Fe2HfO5 (Cmcm), interstitial H | ML-r2SCAN, against HSE06's band edges | deepest defect level measured from the nearest band edge 0.93 eV
ZnS (P63mc), Co on Zn's site | ML-r2SCAN, against HSE06's band edges | deepest defect level measured from the nearest band edge 0.82 eV
cubic ordered In0.75Al0.25P (P-43m), copper atom occupying an aluminum lattice site (CuAl) | ML-r2SCAN, against HSE06's band edges | deepest defect level measured from the nearest band edge 0.87 eV
rhombohedral O3 Sn1 Zr1 (R-3), boron atom occupying a zirconium lattice site (BZr) | ML-r2SCAN+rVV10, against HSE06's band edges | deepest defect level measured from the nearest band edge 0.53 eV